Estimates for ideal, clean interfaces

crystal & functional & remark & result \\
\hline
BaAg$_{2}$ (011) grown on AuI (001) & estimated r2SCAN+rVV10 & this method failed a lab check: work of separation & work per unit area to separate the interface into two free surfaces 0.73 J/m² \\
NiSi (210) (MnP structure)–Hf (0001) interface & estimated r2SCAN+rVV10 & this method has passed no lab check, and failed one on pairs that react & reversible work per unit area to separate the interface into two free surfaces 3.84 J/m² \\
tetragonal MoO$_{2}$ (100) grown on HfS$_{2}$ (0001) & estimated r2SCAN+rVV10 & this method failed a lab check: work of separation & work per unit area to separate the interface into two free surfaces 0.21 J/m² \\
orthorhombic CaSnO$_{3}$ (001) grown on SrTiO$_{3}$ (100) & estimated r2SCAN+rVV10 & - & work per unit area to separate the interface into two free surfaces 1.47 J/m² \\
Al$_{2}$O$_{3}$ (0001) (corundum structure)–Hf (0001) interface & estimated r2SCAN+rVV10 & this method failed a lab check: a work of adhesion's change between two substrates & reversible work per unit area to separate the interface into two free surfaces 1.85 J/m² \\
Ca(111) on VSi2(0001) (C40 structure) & estimated r2SCAN+rVV10 & this method has passed no lab check, and failed one on pairs that react & reversible work per unit area to separate the interface into two free surfaces 1.92 J/m² \\
P63/m LaBr3(10-10) on P63/mmc MoTe2(0001) & estimated r2SCAN+rVV10 & - & work per unit area to separate the interface into two free surfaces 0.2 J/m² \\
Mg (10-11) grown on TiO (20-1) & estimated r2SCAN+rVV10 & - & work per unit area to separate the interface into two free surfaces 1.53 J/m² \\
Pnma La2TiO5(100) on P63/mmc MoSe2(0001) & estimated r2SCAN+rVV10 & - & work per unit area to separate the interface into two free surfaces 0.45 J/m² \\
Sb(0001) on SnO2(101) (rutile structure) & estimated r2SCAN+rVV10 & this method failed a lab check: a work of adhesion's change between two substrates & reversible work per unit area to separate the interface into two free surfaces 0.64 J/m² \\
Nb$_{5}$Se$_{4}$ (100) grown on Zn$_{2}$V$_{2}$O$_{7}$ (110) & estimated r2SCAN+rVV10 & this method failed a lab check: work of separation & work per unit area to separate the interface into two free surfaces 0.76 J/m² \\
triclinic HfZrO$_{4}$ (001) [baddeleyite (001)] grown on Ba$_{2}$ZrS$_{4}$ (001) & estimated r2SCAN+rVV10 & - & work per unit area to separate the interface into two free surfaces 1.08 J/m² \\